# Approximate values from a learned model for materials that may not exist

According to ML-r2SCAN with HSE06 band edges, interstitial H in CaBi6Nb4O20 (I-42m) (in the growth that favours it most) (remark: further charges may be stable) has a formation energy at the VBM for charge state 0 of 1.37 eV. At the ML-r²SCAN level, Bi2Rh2Ga (P4/mbm, tetragonal) (remark: probably metallic, and in good metals electrons carry most of the heat) shows an amorphous limit of the lattice thermal conductivity of 0.497 W m⁻¹ K⁻¹. According to ML-HSE06, CsKLiSbS4 (I-42m) has a predicted smallest direct band-gap energy E_g,dir of 3.52 eV. At the ML-r2SCAN+rVV10 level, Hg4PoTe3 (P-43m, cubic) shows an avg. Im ε_inter for λ from 800 to 2500 nm of 4.7. At the ML-r²SCAN level, V2Ni2Pt (Immm, orthorhombic) shows a highest plasma frequency ω_p in any direction of 4.41 eV. At the ML-r²SCAN level, ordered Ba1.75Ca0.25Y2O7 (C2/m, monoclinic) shows a predicted SOC-corrected band gap of 3.57 eV. At the ML-r²SCAN level, LaIr2Mo2 (P4/nmm, tetragonal) shows a vib. free energy (1000 K) of -438 meV atom⁻¹. At the ML-r²SCAN level, CeZnH5 (Imm2, orthorhombic) shows a resistivity × MFP, worst axis of 390 ×10⁻¹⁶ Ω m².